Estimated by a model fitted to DFT

We ran ML-estimated r2SCAN+rVV10 on MoSi$_{2}$(001)/MnPt(110) and found that its work of separation is 3.45 J/m².
We ran ML-estimated r2SCAN+rVV10 on InTe(100)/CaTi$_{2}$O$_{4}$(001) and found that its work of separation is 1.31 J/m².
We ran ML-estimated r2SCAN+rVV10 on LaMg(100)/SrNb$_{2}$O$_{6}$(011) (remark: this method failed a lab check: work of separation) and found that its work of separation is 1.42 J/m².
We ran ML-estimated r2SCAN+rVV10 on PtCoO$_{2}$(0001)/CdSnAs$_{2}$(110) (remark: this method failed a lab check: work of separation) and found that its work of separation is 3.64 J/m².
We ran ML-estimated r2SCAN+rVV10 on Cu$_{15}$Si$_{4}$(100)/Ag$_{2}$BaGeS$_{4}$(001) (remark: this method failed a lab check: work of separation) and found that its work of separation is 1.13 J/m².
We ran ML-estimated r2SCAN+rVV10 on P4/mmm TaRu(110) on R-3m PdCoO2(01-12) and found that its work of separation is 3.76 J/m².
When CuAl(10$\bar{1}$)/Co$_{2}$B(101) is calculated with ML-estimated r2SCAN+rVV10, the work of separation is 4.04 J/m².
We ran ML-estimated r2SCAN+rVV10 on Mo$_{2}$C(010)/Ru(10$\bar{1}$0) and found that its work of separation is 5.17 J/m².